Surrogate-model predictions

Within ML-r²SCAN+rVV10, the cubic RuAl(100)/tetragonal Sn(100) interface is found to have a work of separation of 4.4 J/m².
Within ML-r²SCAN+rVV10, Pd(001) on Sn-ended Ti2SnC(0001) (211 MAX structure) (remark: this method has passed no lab check, and failed one on pairs that react) is found to have a work of separation of 3.9 J/m².
Within ML-r²SCAN+rVV10, C2/m TaAs2(10-1) on I41md TaP(103) is found to have a work of separation of 1.2 J/m².
Within ML-r²SCAN+rVV10, the hexagonal Pd$_2$Ge(11-21)/orthorhombic ZrSi(001) interface is found to have a work of separation of 3 J/m².